ML-r2SCAN with HSE06 band edges predicts that a ZrRuSi contact on 6H-SiC(0001) (remark: this method failed a lab check) has an electron barrier of 0.9 eV.
ML-r2SCAN with HSE06 band edges gives a W2B contact on c-BN(001) (remark: this method failed a lab check) an electron barrier of 3.0 eV.
ML-r2SCAN with HSE06 band edges predicts that a MgAg contact on AlGaSb2(001) (remark: this method failed a lab check) has an electron barrier of 0.4 eV.
ML-r2SCAN with HSE06 band edges predicts that an Y3Au2 contact on GaN(10-10) (remark: this method failed a lab check) has an electron barrier of 0.9 eV.
ML-r2SCAN with HSE06 band edges gives a V2Ga5 contact on Si(110) (remark: this method failed a lab check) an electron barrier of 0.5 eV.
ML-r2SCAN with HSE06 band edges gives NbPtSi on Si(110) (remark: this method failed a lab check) an electron barrier of 0.6 eV.
ML-r2SCAN with HSE06 band edges gives a ZrNi contact on SiGe(110) (remark: this method failed a lab check) an electron barrier of 0.6 eV.
ML-r2SCAN with HSE06 band edges gives Cu2As on CdTe(110) (remark: this method failed a lab check) an electron barrier of 0.3 eV.
ML-r2SCAN with HSE06 band edges predicts that a MgAg contact on 3C-SiC(100) (remark: this method failed a lab check) has an electron barrier of 0.5 eV.
ML-r2SCAN with HSE06 band edges predicts that a Ta5Si3 contact on O-terminated diamond(100) (remark: this method failed a lab check) has an electron barrier of 3.3 eV.
ML-r2SCAN with HSE06 band edges gives ZrRuSi on Ge(111) (remark: this method failed a lab check) an electron barrier of 0.5 eV.
ML-r2SCAN with HSE06 band edges predicts that a ReB2 contact on AlN(000-1) (remark: this method failed a lab check) has an electron barrier of 2.3 eV.
ML-r2SCAN with HSE06 band edges predicts that a NiSb contact on Si(100) (remark: this method failed a lab check) has an electron barrier of 0.6 eV.
ML-r2SCAN with HSE06 band edges gives a TaRh3 contact on InAlAs2(110) (remark: this method failed a lab check) an electron barrier of 0.6 eV.
ML-r2SCAN with HSE06 band edges predicts that a CoSi contact on BeTe(110) (remark: this method failed a lab check) has an electron barrier of 1.7 eV.
ML-r2SCAN with HSE06 band edges gives a VPt2 contact on ZnSe(001) (remark: this method failed a lab check) an electron barrier of 1.3 eV.